# ML estimates for known or invented materials (not first-principles results)

[ML-r2SCAN+rVV10 with HSE06 band edges] C2/c SrGeO3(11-1) on F-43m InP(100): conduction offset (film less substrate) = 0.54 eV
[ML-r2SCAN+rVV10] Cu3Au(111) on Ca-ended CaSnO3(010) (orthorhombic perovskite structure): spacing = 2.41 Å
[ML-r2SCAN with spin–orbit coupling] TiNF (P4/nmm): valence spin splitting coefficient α = 0.0000 eV Å
[ML-r2SCAN with spin–orbit coupling] CaMg14ZnS16 (Pmmm): conduction spin splitting coefficient α = 0.0000 eV Å